Output of a DFT surrogate:

1. HgN₂Ti₃ [R3̄m, No. 166]: ML-r2SCAN formation energy from the elements -1.4 eV atom⁻¹